Throughout this document, values are a machine-learned model's estimates of what the named functional would produce, not calculations or measurements. Some random noise has been added.

The surrogate HSE06 number for the interstitial trapping energy (energy before capture minus energy after, neutral charge states throughout) of the defect in germanium made by adding a single Cr interstitial to a dopant-vacancy complex of composition SbV is 2.79 eV.
Checked the surrogate HSE06 total binding energy (fully separated minus clustered, neutral charge states throughout) for a monovacancy with one N and one Sn substituted in its first shell in Ge and got 2.7 eV.
In this work, the defect binding energy (pair and separate parts all uncharged, positive means bound) for the nearest-neighbour configuration of substitutional Ag on the Ge site and substitutional Sr in Ge at the surrogate HSE06 level is 1.75 eV.
The short answer is that the surrogate HSE06 neutral-interstitial binding energy for one Ag atom in an interstitial position bound to a vacancy with two Al on neighbouring lattice sites in Ge is 3.0 eV.
If surrogate HSE06 is used for substitutional Hf on the Si site directly beside an interstitial Au atom in SiGe, ordered as zinc blende (the real alloy is random), the resulting pair binding strength (energy by which the neutral pair lies below its separate neutral constituents) is about 2.3 eV.
Entry for the As3BV complex in Ge (Fd-3m): surrogate HSE06 total complex binding energy (summed formation energies of the neutral constituents minus that of the neutral cluster) = 4.7 eV.
Within the surrogate HSE06 approximation, the binding energy for a complex of Cl at an interstitial site and Au at an interstitial site at nearest-neighbour separation in silicon (remark: all defects neutral) takes the value about 0.91 eV.
